Within ML-r²SCAN with HSE06's shift, amorphous Al19S51Te30 (remark: a learned potential made the glass; this method failed a lab check) is found to have a predicted Tauc gap of 0.87 eV.
amorphous Si88La12 oxynitride with 28% N was studied in ML-r²SCAN with HSE06's shift (remark: a learned potential made the glass; this method failed a lab check), where its predicted Tauc gap equals 5.35 eV.
silicon yttrium oxynitride glass (Y/(Si+Y) = 0.44, N/(N+O) = 0.57) was studied in ML-r²SCAN with HSE06's shift (remark: a learned potential made the glass; this method failed a lab check), where its predicted Tauc gap equals 4.16 eV.
Within ML-r²SCAN with HSE06's shift, As0.51S0.49 glass (remark: a learned potential made the glass; this method failed a lab check) is found to have a predicted Tauc gap of 1.74 eV.
Within ML-r²SCAN with HSE06's shift, Ge0.28Te0.18Se0.54 glass (remark: a learned potential made the glass; this method failed a lab check) is found to have a predicted Tauc gap of 1.26 eV.
Ge0.14As0.31Sb0.09S0.46 glass was studied in ML-r²SCAN with HSE06's shift (remark: a learned potential made the glass; this method failed a lab check), where its predicted Tauc gap equals 1.51 eV.
Within ML-r²SCAN with HSE06's shift, aluminum yttrium hafnium oxynitride glass (Y/(Al+Y+Hf) = 0.33, Hf/(Al+Y+Hf) = 0.16, N/(N+O) = 0.24) (remark: a learned potential made the glass; this method failed a lab check) is found to have a predicted Tauc gap of 4.26 eV.
Lu0.7Sc0.3O1.5 glass was studied in ML-r²SCAN with HSE06's shift (remark: a learned potential made the glass; this method failed a lab check), where its predicted Tauc gap equals 5.23 eV.
Within ML-r²SCAN with HSE06's shift, In0.18As0.2Se0.62 glass (remark: a learned potential made the glass; this method failed a lab check) is found to have a predicted Tauc gap of 1.49 eV.
Within ML-r²SCAN with HSE06's shift, Sn0.11As0.68Te0.21 glass (remark: a learned potential made the glass; this method failed a lab check) is found to have a predicted Tauc gap of 0.40 eV.
Within ML-r²SCAN with HSE06's shift, Nb0.87Ge0.13O2.43 glass (remark: a learned potential made the glass; this method failed a lab check) is found to have a predicted Tauc gap of 4.21 eV.
amorphous Ge41Sb13Te46 was studied in ML-r²SCAN with HSE06's shift (remark: a learned potential made the glass; this method failed a lab check), where its predicted Tauc gap equals 0.37 eV.